WZn on an amorphous ZrO2 substrate; ML-DFT-r2SCAN (remark: a learned potential made the glass; this method failed a lab check); gate electrode EWF 3.95 eV